According to ML-r2SCAN+rVV10, Cu3Au(111) on a V2C(111) (ζ-Fe2N type) substrate (remark: this method failed a lab check) has a work of separation of 3.02 J/m².
At the ML-r2SCAN+rVV10 level, Ni(001) on a LiCl(001) (rock salt type) substrate (remark: this method failed a lab check) shows a work of separation of 0.56 J/m².
At the ML-r2SCAN+rVV10 level, Mo(110) on a B-terminated MoB2(0001) (rhombohedral MoB2 type) substrate (remark: this method failed a lab check) shows a work of separation of 5.35 J/m².
At the ML-r2SCAN+rVV10 level, Ni(001) on a C(001) (diamond structure) substrate (remark: this method failed a lab check) shows a work of separation of 4.15 J/m².
At the ML-r2SCAN+rVV10 level, Cu(001) on a CaMoO4(001) (scheelite type) substrate (remark: this method failed a lab check) shows a work of separation of 0.70 J/m².
According to ML-r2SCAN+rVV10, Pd(111) on a B-terminated ScB2(0001) (aluminium diboride type) substrate (remark: this method failed a lab check) has a work of separation of 4.81 J/m².
According to ML-r2SCAN+rVV10, Li(110) on NbC(110) (rock salt structure) (remark: this method failed a lab check) has a work of separation of 2.82 J/m².
At the ML-r2SCAN+rVV10 level, W(110) on a Si-terminated W5Si3(110) (W5Si3 type) substrate (remark: this method failed a lab check) shows a work of separation of 4.49 J/m².
At the ML-r2SCAN+rVV10 level, Pd(111) on Ti-ended Ti2GaC(0001) (211 MAX structure) (remark: this method failed a lab check) shows a work of separation of 5.65 J/m².
At the ML-r2SCAN+rVV10 level, Au(001) on a HfSi2(111) (C49 type) substrate (remark: this method failed a lab check) shows a work of separation of 2.52 J/m².
According to ML-r2SCAN+rVV10, TiAl(101) on W-ended W2B(001) (CuAl2 structure) (remark: this method failed a lab check) has a work of separation of 4.79 J/m².
According to ML-r2SCAN+rVV10, Os(0001) on an Al-terminated V2AlC(0001) (211 MAX type) substrate (remark: this method failed a lab check) has a work of separation of 4.85 J/m².